ML-r2SCAN and r2SCAN+rVV10 gives orthorhombic Sr₅Te₄Se [Immm, No. 71] an optical dielectric constant of 5.24.
ML-r2SCANh gives rhombohedral Mg₂CaTeO₆ [R3, No. 146] an optical dielectric constant of 3.16.
ML-r2SCAN meta-GGA gives Y2As4O9 [Cm] an optical dielectric constant of 3.46.
ML-HSE06 hybrid DFT gives monoclinic YAl₃N₄ [Cm, No. 8] an optical dielectric constant of 4.78.
ML-r2SCAN and r2SCAN+rVV10 predicts that triclinic MnSi₃Sb₂Te₉Au₆S₃ [P1̄, No. 2] has an optical dielectric constant of 12.4.
ML-HSE06 hybrid DFT predicts that rhombohedral Ca₇Pd(BO₃)₆ [R3̄, No. 148] has an optical dielectric constant of 3.31.
ML-HSE06, on the structure from r2SCAN+U predicts that monoclinic K₂Cr(CO₃)(PO₄) [P2₁/m, No. 11] has an optical dielectric constant of 2.53.
ML-r2SCAN meta-GGA gives tetragonal Be₄Te₃S [P4̄m2, No. 115] an electronic contribution to the dielectric constant from r2SCAN of 6.39.